Estimates for ideal, clean interfaces

At the ML-estimated r²SCAN+rVV10 level, Ni(111) [Fm-3m] on AlP(110) [F-43m] (remark: this method failed a lab check: work of separation) shows a work of separation of 2.5 J/m².
At the ML-estimated r²SCAN+rVV10 level, Pnma SrHfO3(010) on Pm-3m TlBr(110) shows a work of separation of 0.8 J/m².
According to ML-estimated r²SCAN+rVV10, Fm-3m CoSi2(110) on P3121 IrGe4(10-11) has a work of separation of 2.2 J/m².
At the ML-estimated r²SCAN+rVV10 level, P21/m HfS3(001) on Pm-3m Na3OCl(110) shows a work of separation of 0.4 J/m².
At the ML-estimated r²SCAN+rVV10 level, LuIr2(111) [Fd-3m] on Cu3Au(100) [Pm-3m] shows a work of separation of 3.8 J/m².
According to ML-estimated r²SCAN+rVV10, Cmcm Fe3Al2Si4(001) on Fm-3m Co2FeSi(111) has a work of separation of 4.9 J/m².
According to ML-estimated r²SCAN+rVV10, P63/mmc V2AlC(0001) on Fm-3m KI(110) (remark: this method failed a lab check: work of separation) has a work of separation of 0.8 J/m².
At the ML-estimated r²SCAN+rVV10 level, Ni3C(10-14) [R-3c] on Nb5B6(010) [Cmmm] shows a work of separation of 5.1 J/m².
According to ML-estimated r²SCAN+rVV10, PrB6(111) [Pm-3m] on NiCl2(0001) [R-3m] (remark: this method failed a lab check: work of separation) has a work of separation of 0.4 J/m².
According to ML-estimated r²SCAN+rVV10, Pnnm FeSe2(010) on R-3m CuAlO2(01-12) has a work of separation of 0.5 J/m².
At the ML-estimated r²SCAN+rVV10 level, BaTiSi3O9(0001) [P-6c2] on MgPSe3(0001) [R-3] shows a work of separation of 0.3 J/m².
According to ML-estimated r²SCAN+rVV10, ScB12(110) [Fm-3m] on NiSi3P4(102) [I-42m] (remark: this method failed a lab check: work of separation) has a work of separation of 3.1 J/m².
At the ML-estimated r²SCAN+rVV10 level, TiSb2(101) [I4/mcm] on SiS2(010) [Ibam] (remark: this method failed a lab check: work of separation) shows a work of separation of 0.3 J/m².
At the ML-estimated r²SCAN+rVV10 level, Ti(10-11) [P6_3/mmc] on RbDyO2(10-14) [R-3m] (remark: this method failed a lab check: work of separation) shows a work of separation of 1.9 J/m².
At the ML-estimated r²SCAN+rVV10 level, Ru5Si3(010) [Pbam] on Li(110) [Im-3m] shows a work of separation of 2.6 J/m².
According to ML-estimated r²SCAN+rVV10, Pm-3m Ti3AlC(100) on R-3m PdCoO2(01-12) has a work of separation of 3.6 J/m².